Estimates for ideal, clean interfaces

compound, method, remark, work of separation [J/m²]
orthorhombic Pd3Te2(010)/orthorhombic IrGe(001) interface, ML-r2SCAN+rVV10, -, 2.2
hexagonal AlN(0001)B/trigonal La2O2S(0001) interface, ML-r2SCAN+rVV10, -, 1.61
AlB2-type YSi2(11-20)/trigonal SrZn2P2(0001) interface, ML-r2SCAN+rVV10, this method failed a lab check: work of separation, 1.45
hexagonal Ru(10-10)/hexagonal ScB2(11-20) interface, ML-r2SCAN+rVV10, -, 4.63
trigonal HfTe2(0001)/TiSi2(010) [Cmcm] interface, ML-r2SCAN+rVV10, -, 1.19
zinc-blende AlSb(110)/cubic Rb3AuO(110) interface, ML-r2SCAN+rVV10, -, 0.31
Pb(111) on Nb-ended Nb2AlC(0001) (211 MAX structure), ML-r2SCAN+rVV10, "this method has passed no lab check, and failed one on pairs that react", 2.7
NiAs-type RhTe(10-10)/hexagonal perovskite Ba5Ta4O15(0001) interface, ML-r2SCAN+rVV10, this method failed a lab check: work of separation, 0.32
hexagonal MoC(10-10)/orthorhombic Cu3Ge(100) interface, ML-r2SCAN+rVV10, -, 2.89
P63/mmc Ti2AlN(0001) on Pm-3m YZn(111), ML-r2SCAN+rVV10, -, 3.58
monoclinic NbAs2(10-1)/cubic YN(100) interface, ML-r2SCAN+rVV10, this method failed a lab check: work of separation, 0.99
cubic LaSb(100)/cubic MgS(100) interface, ML-r2SCAN+rVV10, this method failed a lab check: work of separation, 0.43
Cmce Ga(100) on Fm-3m Mg2Ge(111), ML-r2SCAN+rVV10, this method failed a lab check: work of separation, 1.12
tetragonal Fe2B(101)/CsCl-type HoHg(111) interface, ML-r2SCAN+rVV10, -, 2.93
hexagonal Ta2AlC(0001)/tetragonal HfO2(101) interface, ML-r2SCAN+rVV10, this method failed a lab check: work of separation, 2.23
Sr(111) on YVO4(100) (zircon type), ML-r2SCAN+rVV10, this method failed a lab check: a work of adhesion's change between two substrates, 1.34
monoclinic ScTaO4(110)/orthorhombic antiperovskite Sr3SiO(100) interface, ML-r2SCAN+rVV10, -, 1.31
tetragonal AlInP2(112) [zincblende (110)]/double perovskite Ca3WO6(10-1) interface, ML-r2SCAN+rVV10, -, 1.51
P213 CoSi(110) on R-3c NdAlO3(10-14), ML-r2SCAN+rVV10, this method failed a lab check: work of separation, 1.28
Cmcm SrSn(111) on P-3m1 SnSe2(0001), ML-r2SCAN+rVV10, this method failed a lab check: work of separation, 1.11
rutile IrO2(101)/monoclinic Y2Si2O7(010) interface, ML-r2SCAN+rVV10, this method failed a lab check: work of separation, 1.24
cubic ScSe(100)/rhombohedral LaCuO3(01-12) interface, ML-r2SCAN+rVV10, -, 5.89
tetragonal Ti5Si4(100)/rhombohedral Ba2NF(01-12) interface, ML-r2SCAN+rVV10, this method failed a lab check: work of separation, 1.51
orthorhombic BaAg2(011)/cubic TiC(100) interface, ML-r2SCAN+rVV10, -, 1.3
cubic RhSi(100)/rock-salt TbTe(100) interface, ML-r2SCAN+rVV10, -, 1.61
P63/mmc Tl(10-10) on Fm-3m HoS(100), ML-r2SCAN+rVV10, -, 0.9
tetragonal CuInSe2(110)/orthorhombic Sr3GeO(100) interface, ML-r2SCAN+rVV10, -, 1.27
Re(0001) on CoSi2(110) (fluorite type), ML-r2SCAN+rVV10, "this method has passed no lab check, and failed one on pairs that react", 4.59
orthorhombic SrZnO2(100)/cubic GaAs(110) interface, ML-r2SCAN+rVV10, -, 0.6